# A fitted model's guesses for materials that may not exist

ML-r2SCAN+rVV10 run on Y3Mg2As (P-3m1) finished: bulk modulus = 55 GPa
ML-r2SCAN+rVV10 run on Lu2Si2O7 (Fd-3m, cubic) finished: bulk modulus = 261 GPa